Surrogate-model predictions for materials that may not exist (not calculations):

We ran ML-r²SCAN+rVV10 with HSE06 band edges on monolayer ZrSe2 on TiN(110) (remark: this method failed a lab check) and found that its Schottky barrier Φ_n is 0.21 eV.
We ran ML-r²SCAN+rVV10 on orthorhombic LuSF [Pnma] and found that its modulus of rigidity (G) is 40.2 GPa.